{"formula": "a-Al0.6Y0.4O1.5/Ge interface", "xc": "ML-r2SCAN with hybrid band edges", "remark": "a learned potential made the glass; this method failed a lab check", "electron injection barrier [eV]": 2.80}
{"formula": "amorphous ErLuO3 on GaN", "xc": "ML-r2SCAN with hybrid band edges", "remark": "a learned potential made the glass; this method failed a lab check; 4f levels left out", "electron injection barrier [eV]": 1.31}